Estimates for ideal, clean interfaces

CrB-type NiB(110) deposited on orthorhombic LaOS(111) by ML-predicted r²SCAN+rVV10 (remark: this method failed a lab check: work of separation) => work of separation per unit area 1.58 J m-2
α-V3S(100) deposited on hexagonal NbAu2(10-11) by ML-predicted r²SCAN+rVV10 => work of separation per unit area 3.45 J m-2
fcc Rh(100) deposited on rhombohedral LaCuO3(01-12) by ML-predicted r²SCAN+rVV10 => work of separation per unit area 3.97 J m-2
cubic Laves phase HfMo2(110) deposited on hcp Os(0001) by ML-predicted r²SCAN+rVV10 => work of separation per unit area 5.41 J m-2
hexagonal Ti2AlC(0001) deposited on orthorhombic RbO(001) by ML-predicted r²SCAN+rVV10 (remark: this method failed a lab check: work of separation) => work of separation per unit area 0.3 J m-2
ZrSi2-type HfGe2(010) deposited on orthorhombic HfSi(210) by ML-predicted r²SCAN+rVV10 => work of separation per unit area 2.86 J m-2
P4/n SrBr2(110) on R-3m Bi2Se3(0001) by ML-predicted r²SCAN+rVV10 => work of separation per unit area 0.2 J m-2
hexagonal Pt2Ge(11-21) deposited on monoclinic Nb2O5(100) by ML-predicted r²SCAN+rVV10 (remark: this method failed a lab check: work of separation) => work of separation per unit area 0.96 J m-2
Pm-3n Nb3Au(110) on Fm-3m Au(111) by ML-predicted r²SCAN+rVV10 => work of separation per unit area 3.89 J m-2
P-3m1 PtSe2(0001) on Pnma IrSi(101) by ML-predicted r²SCAN+rVV10 => work of separation per unit area 0.77 J m-2
hexagonal YGa2(10-11) deposited on cubic AcH2(111) by ML-predicted r²SCAN+rVV10 => work of separation per unit area 1.46 J m-2
tetragonal W2B(101) deposited on tetragonal Hf3Te2(001) by ML-predicted r²SCAN+rVV10 => work of separation per unit area 1.38 J m-2
orthorhombic NiSi(111) deposited on hcp Er(10-11) by ML-predicted r²SCAN+rVV10 => work of separation per unit area 3.76 J m-2
cubic CoSi2(110) deposited on cubic PdCu3(110) by ML-predicted r²SCAN+rVV10 => work of separation per unit area 3.54 J m-2
CoAl(110) on SrF2(111) (fluorite structure) by ML-predicted r²SCAN+rVV10 (remark: this method failed a lab check: a work of adhesion's change between two substrates) => interface separation energy 0.44 J m-2
fcc Cu(110) deposited on monoclinic Cu2SnS3(010) by ML-predicted r²SCAN+rVV10 (remark: this method failed a lab check: work of separation) => work of separation per unit area 1.88 J m-2